These calculated values have been blurred a little, so none is exact.

Based on approximate HSE06, the (+/0) CTL below the CBM for a F-on-C substitution in 4H-SiC (P63mc, No. 186) is estimated at about 0.49 eV.
In approximate HSE06, the (-/2-) CTL below the CBM associated with an Al-on-Si substitution adjacent to an Y-on-Zr substitution in zircon-type ZrSiO4 is about 5.48 eV.
The approximate HSE06 number for the (+/2-) CTL below the CBM of a C-on-O substitution adjacent to a Zr-on-Hf substitution in m-HfO2 is 3.11 eV.
For reference, the approximate HSE06 (2+/+) CTL below the CBM for a Ti-on-Al substitution adjacent to an Y-on-Al substitution in α-Al2O3 is 8.3 eV.
In the case of a Fe-on-Ga substitution adjacent to a Ge-on-Ga substitution in beta-Ga2O3 (C2/m, No. 12), the (+/0) CTL below the CBM from approximate HSE06 is about 0.68 eV.
Here the (+/0) CTL below the CBM for a Ge-on-Si substitution adjacent to a Sc-on-Si substitution in 4H-SiC (P63mc, No. 186) (remark: at or just beyond a band edge in HSE06) is given by approximate HSE06 as 2.78 eV.
Method: approximate HSE06; property: (0/-) CTL below the CBM; structure: a Si-on-B substitution adjacent to a missing B atom in h-BN; value: about 2.6 eV.
The (2-/3-) CTL below the CBM obtained with approximate HSE06 for a missing N atom in β-Si3N4 is 0.37 eV.
In the case of Ta on Hf's site next to a vacancy of O in HfZrO4 (Pc, an ordered alloy), the (3+/+) CTL below the CBM from approximate HSE06 is 2.10 eV.
